1. Sr2SnGeTe4 (R-3m): ML-DD-r2SCANH with spin-orbit coupling DD-r2SCANH minimum direct gap minus fundamental gap 0.025 eV
2. ScHfAl6 (No. 123): ML-r²SCAN E_coh with spin-orbit coupling 4.40 eV atom⁻¹
3. Zn2H3S2N10 (No. 8): ML-r2SCAN+rVV10 shifted to the HSE06 gap α_direct at λ = 589 nm 0.0 per μm
4. BiInTeS2 (No. 11), F_Te, growth conditions most conducive to defect formation: ML-r2SCAN+rVV10 with HSE06 band edges (remark: further charges may be stable) formation energy at the VBM for charge state +1 -0.35 eV
5. Al11O15As (No. 1): ML-r²SCAN IR intensity of the most intense mode 2219 km/mol
6. Na5AgAs2 (P63/mmc): ML-HSE predicted band gap with SOC 0.82 eV
7. Pa4Fe4CoSi13W6 (P-4m2): ML-r²SCAN d ln μ/d ln V of the magnetic moment μ 7.30
8. Rb2HfTeSeS (No. 4): ML-r²SCAN r2SCAN gap without SOC 1.70 eV